According to ML-RPBE, a (010)-oriented intermetallic ZrVTa surface in Imma has an E_ads(H) from RPBE of -0.91 eV.
According to ML-DFT-r2SCAN, a (011)-oriented Sn₃Se₂S surface in Immm has an adsorption energy E_ads of N at the r2SCAN level of 1.96 eV.
At the ML-RPBE level, the (011) surface of In5Si2 in Cmcm shows an E_ads(H) from RPBE of 0.18 eV.
According to ML-RPBE, the (103) face of BaCu₂Ge₂ (barium copper germanide) in I4/mmm has an E_ads(S) from RPBE of -1.23 eV.
At the ML model of the study of adsorption in HSE06 (starting from r²SCAN's structures) level, a (110)-oriented Zr₃O₃N₂ surface in Cmc2₁ shows a hydrogen adsorption energy calculated with the HSE06 hybrid functional of 0.36 eV.
At the ML-RPBE level, the (201) surface of Cs3NaGa4Te6 in C2/m shows a CO adsorption energy using the revised PBE functional of Hammer, Hansen and Nørskov of -0.03 eV.
According to an ML model of the study of adsorption in HSE06+D4 (starting from r²SCAN's structures), a (011)-oriented intermetallic Y₃In₂Pd₃ surface in Cmcm has a carbon adsorption energy E_ads at the HSE06-D4 level of 2.33 eV.
At the ML-DFT-r2SCAN level, a (112̄0)-oriented intermetallic FeMg₅ surface in P6₃22 shows an adsorption energy E_ads of Cl at the r2SCAN level of -2.32 eV.